# Approximate values from a learned model for possibly hypothetical materials

IrVO4 (P2_12_12_1, orthorhombic); ML-r²SCAN+U (remark: without LO-TO splitting); top optical phonon 794 cm-1
Ta4Ni3Pt3O16 (Pbam, orthorhombic); ML-DFT (r2SCAN) (remark: without LO-TO splitting); top optical phonon 848 cm-1
InZrSbO6 (C2/c, monoclinic); ML-DFT (r2SCAN) (remark: without LO-TO splitting); top optical phonon 721 cm-1
Mg2Ge2AsP3 (P-6, hexagonal); ML-DFT (r2SCAN) (remark: without LO-TO splitting); top optical phonon 387 cm-1
In2Ga3Sb5 (Cmme, orthorhombic); ML-r²SCAN+rVV10 (remark: without LO-TO splitting); top optical phonon 221 cm-1
CoAs2O4 (P-31m, trigonal); ML-r²SCAN+U (remark: without LO-TO splitting); top optical phonon 801 cm-1
cesium metavanadate (CsVO3) (Pbcm, orthorhombic); ML-DFT (r2SCAN) (remark: without LO-TO splitting); top optical phonon 984 cm-1
BiCdSe2Br (Cc, monoclinic); ML-r²SCAN+rVV10 (remark: without LO-TO splitting); top optical phonon 197 cm-1
In7Cl9 (P-4m2, tetragonal); ML-r²SCAN+rVV10 (remark: without LO-TO splitting); top optical phonon 248 cm-1
Rb2NbS3 (P-1, triclinic); ML-r²SCAN+rVV10 (remark: without LO-TO splitting); top optical phonon 468 cm-1
Ba3In2As5 (C2/m, monoclinic); ML-r²SCAN+rVV10 (remark: without LO-TO splitting); top optical phonon 242 cm-1
MnVF6 (P-1); ML-r²SCAN+U (remark: without LO-TO splitting); top optical phonon 611 cm-1
ZnCuCr4O8 (F-43m, cubic); ML-r²SCAN+U (remark: without LO-TO splitting); top optical phonon 667 cm-1
potassium hexafluorosilicate (K2SiF6) (P6_3mc, hexagonal); ML-DFT (r2SCAN) (remark: without LO-TO splitting); top optical phonon 767 cm-1
Rb2BaSn2O6 (Pnc2, orthorhombic); ML-DFT (r2SCAN) (remark: without LO-TO splitting); top optical phonon 683 cm-1
HfW15B16 (R-3m); ML-DFT (r2SCAN) (remark: without LO-TO splitting); top optical phonon 769 cm-1
NdLuInN3 (Pbcm, orthorhombic); ML-r²SCAN+rVV10 (remark: without LO-TO splitting); top optical phonon 650 cm-1
ZrPdPb (F-43m, cubic); ML-DFT (r2SCAN) (remark: without LO-TO splitting); top optical phonon 174 cm-1
VAsO2Br (P2_1/m, monoclinic); ML-PBEsol+U (remark: without LO-TO splitting); top optical phonon 704 cm-1
TlMo4Te4Se4 (P-1, triclinic); ML-DFT (r2SCAN) (remark: without LO-TO splitting); top optical phonon 304 cm-1
BiAsO3 (Pna2_1, orthorhombic); ML-r²SCAN+D4 (remark: without LO-TO splitting); top optical phonon 740 cm-1
ScNbFePdF11 (I4/mcm, tetragonal); ML-r²SCAN+rVV10 (remark: without LO-TO splitting); top optical phonon 682 cm-1
Sr2Ca3I10 (P2_1/c, monoclinic); ML-r²SCAN+rVV10 (remark: without LO-TO splitting); top optical phonon 192 cm-1
CoSnF6 (R-3, rhombohedral); ML-r²SCAN+U (remark: without LO-TO splitting); top optical phonon 609 cm-1